Estimates, from a fitted model

# ML-estimated Young's modulus [GPa]; ML-estimated mean atomic volume [Å³]
Ga2Lu3P3O15: 170 11.37
Ni2Al2Li: 140 12.78
NbGd3O7: 180 13.64
Co4MnSc3: 140 14.69
Zr0.83Hf0.17C0.96: 410 13.10
Sn0.24Ir0.76O2: 250 10.99
PdBi3: 43 26.9
Ti0.42Hf0.58B2: 559 9.30
Ru10Zr11: 230 17.25
Ti0.54Ta0.066S0.154V0.24C: 400 10.20
MgSe0.9S0.1 (P63mc, #186): 80 21.3
Al6Sr3Si2O16: 150 12.50
LaTa2.85Nb0.15O9: 240 12.53
Si2Ru: 270 13.81
V2.56Mo0.44Si: 280 13.41
LaAl0.2Ni4.8: 160 14.42
Ce3P2: 90 26.0
Tl3C11Se3SN8: 14 19.24
Ti0.96Cr1.92Mo0.1176W0.0024: 200 13.92
NiSbRh: 150 14.90
B2Hf0.26Nb0.74: 545 9.13
Nb3.2Co9.8 (R-3m): 270 12.24
TaBiCuO: 80 17.13
Si2Os: 300 13.99